{"compound": "MnF2·H2O", "space_group": "Pnma", "system": "V_{H} (q = 0), H-rich regime", "method": "ML-r2SCAN+U+rVV10", "defect formation energy [eV]": 1.70}